# Surrogate-model predictions for real and hypothetical materials (not simulated directly)

crystal	theory	remark	hole barrier from Si0.875Sn0.125 into Si0.6875Ge0.3125 [eV]
SiSn (Sn fraction 0.125)/SiGe (Ge fraction 0.3125) heterojunction, pseudomorphic on Si0.75Ge0.25(001)	ML-HSE06 + SOC	this method failed a lab check	0.17